Estimates from a network trained on simulations for possibly hypothetical materials.

Crystal; Space group; Method; Modulus of rigidity (G) [GPa]
CaIrAgGa2; P4/nmm; ML-r²SCAN; 22.8
orthorhombic La1 O3 Rb3; Imma; ML-r²SCAN; 10.5
triclinic Ca4 H1 In1 S6; P-1; ML-r²SCAN; 25.4
orthorhombic Ag1 La3 S2 Sb2; I2_12_12_1; ML-r2SCAN+rVV10; 33.2
Ag4InP10; P3m1; ML-r²SCAN; 29.2
monoclinic Ca1 Cl1 Mn1 O2; C2/m; ML-r2SCAN+U; 34.5
hexagonal Al3 Rh1 Sr2; P6_3/mmc; ML-PBEsol; 39.4
orthorhombic Ho1 O2 Ta1; Pnma; ML-r²SCAN; 107
orthorhombic Au1 Ho4 Zn3; Pmm2; ML-r²SCAN; 26.2
cubic Au1 Ca2 O6 Sc1; Fm-3m; ML-r²SCAN; 79
triclinic In35 Pd25 Ti2 Y3; P1; ML-r²SCAN; 35.8
monoclinic Cd1 Ga1 La1; C2/m; ML-r²SCAN; 36.2
triclinic Be4 C1 O12; P-1; ML-r2SCAN+U; 21.0
HgP4As2H14Br4; P21/c; ML-r2SCAN+D4; 5.3
orthorhombic Ru5 Si3 Tl1; Cmcm; ML-r²SCAN; 70
SrCd2(PO4)2; P312; ML-r²SCAN; 27.1